Surrogate-model predictions

Task: estimate the surrogate r2SCAN+rVV10 result for Be(0001) on an YTaO4(010) substrate (remark: this method failed a lab check: a work of adhesion's change between two substrates).
Answer: ideal work of separation 0.7 J/m²

Task: estimate the surrogate r2SCAN+rVV10 result for TaGe2(10-11)/As2Te3(001) (remark: this method failed a lab check: work of separation).
Answer: ideal work of separation 1.1 J/m²

Task: estimate the surrogate r2SCAN+rVV10 result for Ti3AlC(111)/Ta2AlC(0001).
Answer: ideal work of separation 6 J/m²

Q: What does surrogate r2SCAN+rVV10 give for cubic LaAlO3(110)/FeS2(100)?
A: The ideal work of separation is 1 J/m².

Task: estimate the surrogate r2SCAN+rVV10 result for Pd(100)/Ti5Te4(110).
Answer: ideal work of separation 2.5 J/m²

Task: estimate the surrogate r2SCAN+rVV10 result for Pm-3m CoGa(110) on I4/mcm W2B(001).
Answer: ideal work of separation 4.6 J/m²

Q: What does surrogate r2SCAN+rVV10 give for fcc Co(100)/ThCl4(100) (remark: this method failed a lab check: work of separation)?
A: The ideal work of separation is 0.4 J/m².

Task: estimate the surrogate r2SCAN+rVV10 result for F-43m CdS(100) on I-4 ZnAl2Te4(100).
Answer: ideal work of separation 1.6 J/m²

Q: What does surrogate r2SCAN+rVV10 give for ZrN(100)/ScPtSb(100) (remark: this method failed a lab check: work of separation)?
A: The ideal work of separation is 1.9 J/m².

Q: What does surrogate r2SCAN+rVV10 give for Cmcm ZrSi2(001) on Fm-3m NdSe(100)?
A: The ideal work of separation is 1.5 J/m².

Task: estimate the surrogate r2SCAN+rVV10 result for I4/mcm Co2B(110) on Im-3m W(110).
Answer: ideal work of separation 5.5 J/m²

Task: estimate the surrogate r2SCAN+rVV10 result for cubic TaN(100)/BaMg2As2(0001) (remark: this method failed a lab check: work of separation).
Answer: ideal work of separation 0.9 J/m²